Machine-learning estimates (not simulated directly)

Formula	Space group	Method	R_min at the reflectivity dip [%]
orthorhombic HfRh2Te2	Pmmn	ML-r2SCAN	38
cubic NpZn12	Fm-3m	ML-r2SCAN	62
BaNi2SbP2	Cmm2	ML-r2SCAN	35
cubic AlNi9P8Os6	Ia-3d	ML-r2SCAN	46
tetragonal TaTi3Nb3Ni3Ir7	P4/nmm	ML-r2SCAN	55
orthorhombic HoMnFe4	Imm2	ML-r2SCAN	51
tetragonal YV2Ru2	I4/mmm	ML-r2SCAN	49
ScHf2Ru3	P21/c	ML-r2SCAN	44
orthorhombic Ca2BeNi6As6	Immm	ML-r2SCAN	37
orthorhombic SrCu3Ga2	Cmmm	ML-r2SCAN	49
hexagonal Sc4V12SiGe3Au4C8	P-6m2	ML-r2SCAN	46
orthorhombic Sc2Au3Ga5	Cmc21	ML-r2SCAN	55